Estimated by a model fitted to DFT

surrogate r2SCAN+rVV10 predicts that orthorhombic FeAl₆(100) on top of fluorite-type PtIn₂(110) has an ideal work of separation (W_sep) of 2.05 J/m2.
surrogate r2SCAN+rVV10 predicts that tetragonal dicobalt boride (101) on top of rhombohedral aluminum fluoride (101̄4) (remark: this method failed a lab check: work of separation) has an ideal work of separation (W_sep) of 0.86 J/m2.
surrogate r2SCAN+rVV10 predicts that I4/mmm La2O2Te(101) on P-3m1 BaMg2As2(0001) has an ideal work of separation (W_sep) of 0.9 J/m2.
surrogate r2SCAN+rVV10 gives rhombohedral antimony(0001) on top of cubic ScNiBi(110) (remark: this method failed a lab check: work of separation) an ideal work of separation (W_sep) of 0.88 J/m2.
surrogate r2SCAN+rVV10 gives ζ-Fe2N-type ditungsten carbide (111) on top of hexagonal titanium(0001) an ideal work of separation (W_sep) of 5.33 J/m2.
surrogate r2SCAN+rVV10 gives cubic TiRu(111) on top of tetragonal CoGa₃(111) an ideal work of separation (W_sep) of 4.33 J/m2.
surrogate r2SCAN+rVV10 predicts that cubic lithium telluride (111) on top of rhombohedral yttrium oxyfluoride (0001) has an ideal work of separation (W_sep) of 0.37 J/m2.
surrogate r2SCAN+rVV10 gives orthorhombic FeAl₆(001) on top of cubic germanium(110) (remark: this method failed a lab check: work of separation) an ideal work of separation (W_sep) of 1.8 J/m2.
surrogate r2SCAN+rVV10 predicts that orthorhombic platinum silicide (100) on top of cubic PdCu₃(100) has an ideal work of separation (W_sep) of 3.27 J/m2.
surrogate r2SCAN+rVV10 predicts that I41/amd MoB(001) on I-4 Ni3P(100) has an ideal work of separation (W_sep) of 3.73 J/m2.
surrogate r2SCAN+rVV10 gives K(110) on TiAl-ended Ti3AlN(001) (antiperovskite structure) (remark: this method has passed no lab check, and failed one on pairs that react) a separation work of 0.8 J/m2.
surrogate r2SCAN+rVV10 gives the lithium aluminate (100)–platinum(111) interface (remark: this method failed a lab check: a work of adhesion's change between two substrates) a separation work of 0.65 J/m2.
surrogate r2SCAN+rVV10 gives tetragonal Mn₂Au(001) on top of orthorhombic barium chloride (001) (remark: this method failed a lab check: work of separation) an ideal work of separation (W_sep) of 0.52 J/m2.
surrogate r2SCAN+rVV10 gives 3C-Ag(111) on top of orthorhombic AlGaN₂(010) [wurtzite (10-10)] (remark: this method failed a lab check: work of separation) an ideal work of separation (W_sep) of 1.45 J/m2.
surrogate r2SCAN+rVV10 predicts that cubic rubidium hexachloroplatinate (110) on top of orthorhombic strontium hydride (100) has an ideal work of separation (W_sep) of 0.37 J/m2.
surrogate r2SCAN+rVV10 predicts that rhombohedral perovskite LaCuO₃(101̄4) on top of cubic magnesium silicide (110) (remark: this method failed a lab check: work of separation) has an ideal work of separation (W_sep) of 3.6 J/m2.